Na2Li2PoO6 (C2/m) | ML-r2SCAN+U | mass density 4.63 g/cm3
Ni5SnSb (P4/mmm) | ML-r²SCAN | elastic constant C13 143 GPa
Zr2CSe (P63/mmc) | ML-r²SCAN | Young modulus 274 GPa
Cd2TeSe (I-42d), (101) surface | ML-r2SCAN+rVV10 | average surface stress (fxx + fyy)/2 (positive in tension) 0.33 N/m
W3TeO12 (R-3) | ML-r2SCAN+U shifted to the HSE06 gap | Δn(589 nm) 0.0252
Cs2Sn2Se5(1 0 0) surface (C2/c), from the bulk band edges | ML-HSE | EA 3.17 eV
La10Co2Ge10Ir3 (P-3) | ML-r²SCAN | DOS at the Fermi level 0.537 per eV per atom
C16H13BrO4 (P-1) | ML-r2SCAN+rVV10 shifted to the HSE06 gap | refractive index in the long-wavelength limit 1.81
Fd-3m YPt2(110) on P21/c La2Si2O7(001) | ML-r2SCAN+rVV10 with HSE06 band edges (remark: this method failed a lab check) | p-SBH 4.26 eV
Fe3ZnN (P-43n) | ML-r²SCAN | DOS-weighted average phonon frequency ωav 266 1/cm
low-temperature clinopyroxene LiCrSi2O6 | ML-r2SCAN+U shifted to the HSE06 gap | 589 nm refractive index 1.76
Sr2AlRuO6 (Fm-3m) | ML-r²SCAN | phonon zero-point energy EZP 64.6 meV atom⁻¹
YNi4Cu8 (I4/mmm) | ML-r²SCAN | imaginary part of the dielectric constant due to interband transitions at 0.5 eV 95
MgNi2Ir (Cmmm) | ML-r²SCAN | lowest plasmon energy 15.3 eV
La6YbY2Te3P6 (Immm) | ML-r²SCAN | mean atomic volume 28.7 Å^3/atom
K2Mg2CoAgPtO7 (Imm2) | ML-r2SCAN shifted to the HSE06 gap | ideal solar cell efficiency for a 0.5 μm thick absorber with direct absorption only 9.9 %
Ba5(PO4)3F (barium fluoride phosphate) (P-1), (-1 2 1) facet, from the bulk band edges | ML-r²SCAN | EA -0.26 eV
TiVAs (I4/mmm) | ML-r²SCAN | vl 6.15 km s⁻¹
CsSO3Br (R-3m) | ML-r2SCAN shifted to the HSE06 gap | refractive index for 589 nm light polarised normal to the c axis 1.63
W2Mn5AlB2 (P4/mbm) | ML-r²SCAN | current spin polarisation P 13 %
Cu4O2SeS (I-42m) | ML-r²SCAN | bulk modulus of elasticity 103 GPa
AgCSeO3F3 (R-3) | ML-r2SCAN+rVV10 | elastic constant C12 18 GPa
Sr5P3F (R3c) | ML-r2SCAN+rVV10 | VB1–VB2 splitting 0.013 eV
Ga2P5 (I4/m), T = 300 K | ML-r2SCAN+rVV10 | heat-capacity-weighted relative anharmonic linewidth (% of phonon frequency) 0.93